A machine-learned model estimated all of the following values to approximate the stated functional; they are not calculations or measurements. Some random noise has been added.

For an Al atom occupying a Si lattice site adjacent to a Nb atom occupying a Ge lattice site (Al_Si–Nb_Ge) in zinc-blende Si0.5Ge0.5 (F-43m, atomically ordered alloy), the ML-predicted hybrid DFT (HSE06) complex binding energy (positive means attraction) for neutral defects is about 1.2 eV.
With exchange and correlation described by ML-predicted hybrid DFT (HSE06), the complex binding energy for neutral pair from neutral constituents (isolated defects minus complex) for Ge-site F complexed with Ge-site Y (FGe–YGe) in zinc-blende SiGe (ordered alloy) is 2.9 eV.
The binding energy (neutral pair from neutral constituents, energy released on pairing) that ML-predicted hybrid DFT (HSE06) assigns to the O<sub>i</sub>–Zr<sub>i</sub> center in zincblende Si<sub>0.5</sub>Ge<sub>0.5</sub> (ordered alloy) is about 0.3 eV.
The ML-predicted hybrid DFT (HSE06) number for the E_b for neutral defects (isolated defects minus complex) of a complex of a substitutional Hf dopant and a substitutional Cr dopant (Hf_Si–Cr_Si) in Si is about 2.0 eV.
For a vacancy decorated with four Bi on adjacent substitutional sites in diamond cubic Si (Fd-3m) after capturing vanadium at an interstitial site, the attachment energy (one extra neutral interstitial joining a neutral cluster, positive if bound) expected from ML-predicted hybrid DFT (HSE06) is 0.87 eV.
Method: ML-predicted hybrid DFT (HSE06); property: total association energy (energy released when the vacancy and all dopants come together, all species neutral); structure: a dopant-vacancy complex of composition Al3SnV in diamond cubic elemental silicon (Fd3̄m, no. 227); value: 4.5 eV.
According to ML-predicted hybrid DFT (HSE06), the binding energy (neutral pair from neutral constituents, positive if bound) for interstitial Nb next to interstitial Zr in diamond cubic Si (Fd-3m) equals 1.2 eV.
In the case of the gold–copper complex (Au_Si–Cu_i) in Si-I, the pair binding energy (positive if bound) for neutral defects from ML-predicted hybrid DFT (HSE06) is 1.4 eV.
